Estimated by a model fitted to DFT

diamond, titanium at a carbon site paired with an extra, interstitial potassium atom; estimated HSE06; binding energy of the 0 complex 2.03 eV
wurtzite GaN (P63mc), As on Ga's site next to interstitial O; ML-estimated HSE06; Fermi-level-dependent binding energy at mid-gap 0.35 eV
4H-SiC, Br on Si's site next to interstitial C; estimated HSE06; binding energy (positive if they attract) (Br_Si(+1) + C_i(+1) → Br_Si–C_i(+2)) 1.36 eV
monoclinic HfO2 (P21/c), Na_i interstitial beside interstitial Be; ML-HSE06; binding energy (Fermi level at the conduction band's bottom) 0.49 eV